Approximate values from a learned model for materials that may not exist (not calculations):

With ML-r2SCAN, we obtain for AsBaBeH (P4/nmm, no. 129) a shear modulus of 31.1 GPa.
With ML-r2SCAN+rVV10, we obtain for AuInSe3 (P-1, no. 2) a shear modulus of 12.7 GPa.